ML estimates for real and hypothetical materials

We ran ML-r²SCAN+rVV10 on 68SnO$_{2}$·32BaO glass (remark: a learned potential made the glass) and found that its density is 5.98 g/cm3.